Estimated by a model fitted to DFT

Within surrogate r2SCAN meta-GGA, diffusion of interstitial titanium in 4H-silicon carbide (q=+4) is found to have a migration barrier of 2.78 eV.